ML-DFT (r2SCAN) predicts that orthorhombic CaZn₃Sn₂ [Cmmm, no. 65] has a plasma energy of 5.19 eV.
ML-r2SCAN+rVV10 predicts that triclinic NaLiPdSe₂ [P1, no. 1] has an average electron effective mass of 0.58 m_0.